Q: What does ML-r2SCAN+rVV10 give for Ca6HfSe8 (calcium hafnium selenide) [Fm-3m, no. 225] (at 300 K)?
A: The isotopically pure lattice thermal conductivity is 5 W m-1 K-1.

Q: What does ML-r2SCAN+rVV10 with HSE06 band edges give for an AlB2-type YSi2(11-20) contact on BP(100) (remark: this method failed a lab check)?
A: The n-type Schottky barrier height is 1.2 eV.

Task: estimate the ML-DFT-r2SCAN result for Ag2ZrTeSeS [C2/m] (at 300 K).
Answer: isotopically pure lattice thermal conductivity 1.0 W m-1 K-1

Task: estimate the ML-DFT-r2SCAN result for Ge and Ca on each other's sites in CaGeN2 [Pna21] (charge: 0).
Answer: energy cost of swapping two nearby atoms 3.8 eV

Q: What does ML-PBEsol + spin-orbit coupling give for In9B [P-3m1]?
A: The intrinsic resistivity at 300 K is 21 μΩ·cm.

Task: estimate the ML-DFT-HSE06 result for MgIn2O4 (magnesium indium oxide) [Cmcm, no. 63].
Answer: ε_inf 4.0

Q: What does ML-HSE06 + spin-orbit coupling give for Al0.1875Ga0.8125N/In0.3125Al0.1875Ga0.5N on AlN(0001) (remark: this method failed a lab check)?
A: The barrier height for holes going from Al0.1875Ga0.8125N to In0.3125Al0.1875Ga0.5N is -0.4 eV.

Q: What does ML-HSE06 + spin-orbit coupling give for the AlSb/In0.25Al0.75As0.25Sb0.75 heterojunction, pseudomorphic on Al0.1875Ga0.8125Sb(110) (remark: this method failed a lab check)?
A: The barrier height for holes going from AlSb to In0.25Al0.75As0.25Sb0.75 is 0.0 eV.

Task: estimate the ML-r2SCAN+rVV10 result for GaScBr4 (gallium scandium bromide) [Pnna, no. 52].
Answer: effective mass of a hole (m*h) 2.0 m_e

Task: estimate the ML-r2SCAN+rVV10 result for HfHg7Si16 [C2].
Answer: estimated band gap 0.0 eV

Task: estimate the ML-DFT-r2SCAN result for In1 O4 P1 [P2_1/c, no. 14].
Answer: directionally averaged lattice thermal conductivity κl at room temperature for a monoisotopic composition (Peierls–Boltzmann equation, r2SCAN) 4 W m-1 K-1

Task: estimate the ML-r2SCAN+rVV10 with HSE06 band edges result for an In-on-Pb substitution (In_{Pb}) in PbO (lead oxide) [Pbcm, no. 57] (remark: further charges may be stable).
Answer: trap level Et − Ev (0/-1) 1.7 eV

Q: What does ML-r2SCAN+rVV10 with HSE06 band edges give for the AgInO2(01-12)/AlGaN2(010) [wurtzite (10-10)] interface?
A: The barrier height for holes going from AgInO2 to AlGaN2 is 0.3 eV.

Task: estimate the ML-RPBE result for the (110) surface of HfYC2 [P4/mmm].
Answer: OH adsorption energy (RPBE) -1.2 eV

Task: estimate the ML-RPBE result for a (110)-oriented surface of Cl6 Sb1 Tl1 [C2/c, no. 15].
Answer: S adsorption energy (RPBE) 1.4 eV

Task: estimate the ML-DFT-r2SCAN result for K3As (potassium arsenide) [P6_3/mmc, no. 194].
Answer: shear modulus 8 GPa

Q: What does ML-DFT-r2SCAN give for Ac1 Ca1 I1 O6 [Pmm2, no. 25]?
A: The ΔHf is -2.1 eV atom⁻¹.

Task: estimate the ML-r2SCAN+rVV10 result for Sn2HfTe3 (tin hafnium telluride) [P2_1/m, no. 11].
Answer: plasma energy ħω_p 1.1 eV

Task: estimate the ML-DFT-HSE06 result for F4 Ge7 S12 [P-4, no. 81].
Answer: estimated band gap 3.6 eV

Q: What does ML-DFT-r2SCAN give for Nb2O5 (niobium oxide) [C2/c, no. 15]?
A: The mean linear CTE at room temperature is 4 10⁻⁶/K.

Task: estimate the ML-DFT-r2SCAN result for SrZrZn2 [P4/mmm].
Answer: bulk elastic modulus 55 GPa

Task: estimate the ML model of a dielectric-dependent hybrid + spin-orbit coupling result for the β-Al0.75In0.5Ga0.75O3/β-AlGa0.75In0.25O3 heterojunction, pseudomorphic on β-Al1.5In0.25Ga0.25O3(010) (remark: this method failed a lab check).
Answer: barrier height for holes going from β-Al0.75In0.5Ga0.75O3 to β-AlIn0.25Ga0.75O3 0.2 eV

Task: estimate the ML-DFT-r2SCAN result for Zr2IrP (zirconium iridium phosphide) [Pmn2_1, no. 31].
Answer: bulk elastic modulus 173 GPa

Task: estimate the ML-DFT-r2SCAN result for NaNi8Al6Bi2 intermetallic [C2/m, no. 12].
Answer: ΔHf -0.4 eV atom⁻¹